# Machine-learning estimates for materials that may not exist (not first-principles results)

At the ML model of the study of adsorption in HSE06 (starting from r²SCAN's structures) level, a (001) slab of strontium iridium selenide (SrIrSe3) in Pnma shows a ΔE_H* (HSE06) of -0.28 eV.
At the ML-DFT (r2SCAN) level, a (100) slab of Bi2O2(TeO3) in P1 shows an adsorption energy E_ads of S at the r2SCAN level of 0.86 eV.
According to ML-RPBE, a Sc2Sn3Te3S3(01-12) slab in P-3m1 has a DFT-RPBE adsorption energy E_ads of O of 0.45 eV.
According to an ML model of the study of adsorption in HSE06+D4 (starting from r²SCAN's structures), the (0001) surface of V4FeHg8Ir2S24 in P63/mmc has an energy of adsorption of CO from the D4-corrected HSE06 hybrid functional of -0.60 eV.
According to ML-DFT (r2SCAN), an intermetallic Mg2Be17(100) slab in C2 has an adsorption energy E_ads of H at the r2SCAN level of -0.82 eV.
At the ML-DFT (r2SCAN) level, a (001) slab of scandium magnesium hydride (Sc2MgH2) in I4/mmm shows an adsorption energy E_ads of O at the r2SCAN level of -3.16 eV.
According to an ML model of the study of adsorption in HSE06 (starting from r²SCAN's structures), a (010) slab of yttrium gallium arsenide (Y2GaAs) in Cmcm has a HSE06 adsorption energy of CO of -1.21 eV.
According to an ML model of the study of adsorption in HSE06+D4 (starting from r²SCAN's structures), an anti-ThCr2Si2-type Gd2BiO2(105) slab has an adsorption energy of hydrogen from HSE06 with the D4 dispersion correction of -0.31 eV.